Machine-learning estimates, not calculations

WC (11-20) (P-6m2) grown on CdP2 (110) (Pna21) | ML-predicted r2SCAN+rVV10 (remark: this method failed a lab check: work of separation) | interfacial work of separation: 2.2 J/m2
ZrB2 (11-20) (P6/mmm) grown on Sn (101) (I41/amd) | ML-predicted r2SCAN+rVV10 | interfacial work of separation: 2.5 J/m2
TiW (110) (Fd-3m) [bcc (110)] grown on La2TiO5 (001) (Pnma) | ML-predicted r2SCAN+rVV10 (remark: this method failed a lab check: work of separation) | interfacial work of separation: 2.3 J/m2
NaBiO3 (0001) (R-3) grown on LiNbO2 (0001) (P63/mmc) | ML-predicted r2SCAN+rVV10 | interfacial work of separation: 1.8 J/m2
VRh3 (100) (Pm-3m) grown on LaNi2 (111) (Fd-3m) | ML-predicted r2SCAN+rVV10 | interfacial work of separation: 3.3 J/m2
Mo3Si (110) (Pm-3n) grown on LiTl (110) (Pm-3m) | ML-predicted r2SCAN+rVV10 | interfacial work of separation: 2.5 J/m2
TmTl (110) (Pm-3m) grown on Co2Si (100) (Pnma) | ML-predicted r2SCAN+rVV10 | interfacial work of separation: 3.5 J/m2
Au (001)/Ta2Si (112) (CuAl2 type) interface | ML-predicted r2SCAN+rVV10 (remark: this method has passed no lab check, and failed one on pairs that react) | interfacial work of separation: 3.4 J/m2
CoAl (110)/ZrO2 (001) (tetragonal zirconia structure) interface | ML-predicted r2SCAN+rVV10 (remark: this method failed a lab check: a work of adhesion's change between two substrates) | interfacial work of separation: 1.4 J/m2
AgMg(110) on CaSnO3(001) (orthorhombic perovskite structure) | ML-predicted r2SCAN+rVV10 (remark: this method failed a lab check: a work of adhesion's change between two substrates) | interfacial work of separation: 1.8 J/m2
RhSi (100) (P213) grown on Ag (100) (Fm-3m) | ML-predicted r2SCAN+rVV10 | interfacial work of separation: 2.1 J/m2
LaTe (100) (Fm-3m) grown on Y2Si2O7 (010) (C2/m) | ML-predicted r2SCAN+rVV10 (remark: this method failed a lab check: work of separation) | interfacial work of separation: 0.8 J/m2
V2AlC (0001) (P63/mmc) grown on Co2Si (001) (Pnma) | ML-predicted r2SCAN+rVV10 | interfacial work of separation: 5.3 J/m2
P42/mnm CoGa3(001) on I-4 Ni3P(110) | ML-predicted r2SCAN+rVV10 | interfacial work of separation: 2.7 J/m2
Ni2B (101) (I4/mcm) grown on HfTe2 (0001) (P-3m1) | ML-predicted r2SCAN+rVV10 | interfacial work of separation: 1.1 J/m2
Nb (110) (Im-3m) grown on GaAs (110) (F-43m) | ML-predicted r2SCAN+rVV10 (remark: this method failed a lab check: work of separation) | interfacial work of separation: 2.5 J/m2
Cu (111) (Fm-3m) grown on Ca2Si (100) (Pnma) | ML-predicted r2SCAN+rVV10 (remark: this method failed a lab check: work of separation) | interfacial work of separation: 1.4 J/m2
BaSrTi2O6 (110) (I4mm) [perovskite (100)] grown on SrTiN2 (001) (P4/nmm) | ML-predicted r2SCAN+rVV10 | interfacial work of separation: 3.2 J/m2
CuI (100) (F-43m) grown on SrSe (100) (Fm-3m) | ML-predicted r2SCAN+rVV10 | interfacial work of separation: 0.5 J/m2
La (100) (Fm-3m) grown on Ca2Si (001) (Pnma) | ML-predicted r2SCAN+rVV10 (remark: this method failed a lab check: work of separation) | interfacial work of separation: 1.3 J/m2
Zr3Ge (100) (P42/n) grown on CaZrO3 (010) (Pnma) | ML-predicted r2SCAN+rVV10 (remark: this method failed a lab check: work of separation) | interfacial work of separation: 2.4 J/m2
Immm Ti3B4(001) on Fm-3m SnTe(100) | ML-predicted r2SCAN+rVV10 (remark: this method failed a lab check: work of separation) | interfacial work of separation: 2.1 J/m2
K2Te (110) (Fm-3m) grown on TiNiSn (110) (F-43m) | ML-predicted r2SCAN+rVV10 | interfacial work of separation: 1 J/m2
Al3Sc (111)/Re-terminated ReB2 (0001) (rhenium diboride type) interface | ML-predicted r2SCAN+rVV10 (remark: this method has passed no lab check, and failed one on pairs that react) | interfacial work of separation: 4.2 J/m2